Estimates, from a fitted model

For each compound: ML-estimated Debye temperature Θ_D [K]; ML-estimated enthalpy of formation [eV/at.]; ML-estimated highest phonon frequency [meV]; ML-estimated bulk modulus B [GPa]; ML-estimated atomic volume Ω [Å³/atom]
LaInIr | 201, -0.68, 22.9, 100, 23.1
Co2Ag3PO6 | 291, -1.32, 117, 110, 12.50
CePO | 348, -2.65, 61.4, 100, 18.00
Hf9Mo4Ru0.2Ni0.8O0.84 | 247, -0.48, 45.6, 160, 18.65
DyNi0.65Zn1.35 | 264, -0.44, 26.2, 78, 18.74
GaSbIrRh | 248, -0.45, 31.0, 170, 16.08
Nb11Pb8 (Pnma) | 237, -0.02, 29.2, 110, 20.6
La2Cd3Se3S3 | 215, -1.48, 36.2, 54, 25.7
Ca0.7Cd0.3O | 512, -2.70, 56.6, 120, 13.55
Ca2CdSbP | 276, -0.94, 35.2, 48, 26.5
Mn2Si2Sm0.41Ca0.59 | 463, -0.50, 49.2, 100, 16.64
Al3Si4As | 475, -0.13, 57.1, 80, 19.60
Ca3.4Sm0.6Bi3 | 189, -1.01, 24.0, 41, 31.8
ScAsN | 428, -1.18, 77.6, 100, 15.47
EuNi2 | 239, -0.29, 26.4, 100, 16.00
LuCoGe5 | 309, -0.36, 34.9, 100, 17.59
Zr3(Sn3Ru4)2 | 361, -0.51, 30.4, 180, 17.19
LuPdSi | 279, -1.03, 41.2, 130, 17.54
TiSi2Pb | 308, -0.28, 51.7, 90, 18.43
K3Zn6Sb7Se2S16 | 205, -0.70, 44.8, 26, 25.1
In5AsO4 | 258, -1.29, 60.8, 90, 17.79
Cu2Bi2BTe2O4 | 206, -1.10, 114, 52, 17.54
Mo0.92Zr0.08B2 | 786, -0.47, 109, 280, 8.77
Pd2AuCl | 176, -0.27, 31.4, 100, 17.35
RbFeCuF6 | 295, -2.48, 77.0, 40, 14.52
BaPt3Si | 221, -0.89, 43.2, 120, 19.42
CsRb2Mn3P4ClO14 | 366, -2.51, 147, 52, 15.48
AlMo4C3 | 505, -0.20, 84.9, 250, 11.63
EuGeP | 273, -0.94, 39.8, 53, 23.8
SrNiBO4 | 431, -2.39, 164, 110, 11.29
H3C7ClO | 276, -0.09, 412, 13, 11.30
Mo2GaN | 433, -0.34, 73.1, 210, 12.83